According to ML-DFT-r2SCAN, Ho7P7PdSe2S28 (P2_1) has an electron effective mass m* of 5.7 m₀.
According to ML-DFT-r2SCAN, Be2GeBi2N2O4 (P-1) has an electron effective mass m* of 0.62 m₀.
At the ML-r²SCAN+U level, BaCoCr2O8 (R-3m) shows an electron effective mass m* of 3.3 m₀.
According to ML-r²SCAN+rVV10, Mo3Se2O4 (P3m1) has an electron effective mass m* of 0.90 m₀.